# Surrogate-model predictions for known or invented materials

We ran ML-r²SCAN+rVV10 on Fd-3m ScNi2(111) on Fm-3m Cu(110), fit 4 (remark: this method failed a lab check) and found that its work of separation W_sep is 3.72 J m⁻².
When a cubic InP (100)/cubic BP (111)B stack, fit 2 is calculated with ML-r²SCAN+rVV10 (remark: this method failed a lab check), the work of separation W_sep is 2.63 J m⁻².
When a tetragonal InGaP2 (100) [zincblende (110)]/β′-NbRu (101) stack is calculated with ML-r²SCAN+rVV10 (remark: this method failed a lab check), the work of separation W_sep is 2.72 J m⁻².
We ran ML-r²SCAN+rVV10 on a rhombohedral KDyS2 (0001)/orthorhombic Bi2SiO5 (100) stack (remark: this method failed a lab check) and found that its work of separation W_sep is 0.48 J m⁻².
We ran ML-r²SCAN+rVV10 on an orthorhombic Rb2PtS2 (001)/trigonal CaMg2Sb2 (0001) stack (remark: this method failed a lab check) and found that its work of separation W_sep is 0.41 J m⁻².
We ran ML-r²SCAN+rVV10 on P63/mmc Mg(0001) on Imm2 SrAl6N8(010) (remark: this method failed a lab check) and found that its work of separation W_sep is 1.76 J m⁻².
When Pmc21 InGaN2(010) [wurtzite (10-10)] on I-42d CuGaSe2(101), fit 2 is calculated with ML-r²SCAN+rVV10 (remark: this method failed a lab check), the work of separation W_sep is 1.17 J m⁻².
When a hexagonal TiB2 (10-11)/α-Po (110) stack is calculated with ML-r²SCAN+rVV10 (remark: this method failed a lab check), the work of separation W_sep is 1.58 J m⁻².
When a cubic TiIr3 (110)/fcc Au (111) stack is calculated with ML-r²SCAN+rVV10 (remark: this method failed a lab check), the work of separation W_sep is 3.44 J m⁻².
We ran ML-r²SCAN+rVV10 on a cubic Mo3Ge (110)/trigonal HfSe2 (0001) stack (remark: this method failed a lab check) and found that its work of separation W_sep is 1.70 J m⁻².
We ran ML-r²SCAN+rVV10 on a cubic Ar (110)/perovskite YScO3 (100) stack (remark: this method failed a lab check) and found that its work of separation W_sep is 0.20 J m⁻².
When P63/mmc MoSe2(0001) on Cmcm Gd3NbO7(111) is calculated with ML-r²SCAN+rVV10 (remark: this method failed a lab check), the work of separation W_sep is 0.47 J m⁻².
We ran ML-r²SCAN+rVV10 on P63/mmc Ti3AlC2(0001) on Fm-3m InTe(111) (remark: this method failed a lab check) and found that its work of separation W_sep is 2.90 J m⁻².
When a hexagonal Hf (0001)/ε-GaSe (0001) stack is calculated with ML-r²SCAN+rVV10 (remark: this method failed a lab check), the work of separation W_sep is 1.74 J m⁻².
When a hexagonal Ti5Si3 (10-10)/fluorite CaF2 (110) stack is calculated with ML-r²SCAN+rVV10 (remark: this method failed a lab check), the work of separation W_sep is 1.18 J m⁻².
When Fm-3m Pb(110) on Pm-3m BaSnO3(110) is calculated with ML-r²SCAN+rVV10 (remark: this method failed a lab check), the work of separation W_sep is 1.01 J m⁻².